Surrogate-model predictions for materials that may not exist (not simulated directly):

## Co (0001)–MoO₂ (100) (tugarinovite type) interface
ML-r2SCAN+rVV10 results
remark: this method failed a lab check
ideal work of separation: 1.93 J/m2

## β-(Al₀.₂₅Ga₀.₇₅)₂O₃/β-AlScO₃ heterostructure, coherently strained to (2̄01)-oriented β-Ga₂O₃
an ML model of a dielectric-dependent hybrid+SOC results
remark: this method failed a lab check
conduction band offset of the second layer with respect to the first layer: 1.29 eV

## PbHf₀.₇₅Ti₀.₂₅O₃/LaAl₀.₂₅Sc₀.₇₅O₃ heterostructure, coherently strained to (001)-oriented BaHf₀.₅Ti₀.₅O₃
an ML model of a dielectric-dependent hybrid+SOC results
remark: this method failed a lab check
valence band offset of the first layer with respect to the second layer: 0.83 eV

## germanium diselenide (GeSe₂) (space group I4̄2d), substitutional Sb on the Se site, at the chemical potential limit most favorable to the defect
ML-r2SCAN+rVV10 with HSE06 band edges results
remark: further charges may be stable
formation energy (E_F = E_g/2): 1.20 eV